# Estimates from a network trained on simulations for real and hypothetical materials (not calculations)

ML-DD-RSH-CAM run on MoSc2O6 (P2/c), molybdenum vacancy (remark: further charges may be stable) finished: ε(+/0) − E_v = 2.15 eV
ML-DD-RSH-CAM with spin-orbit coupling run on CsPbVSe4 (P21/c) finished: predicted bandgap energy = 2.32 eV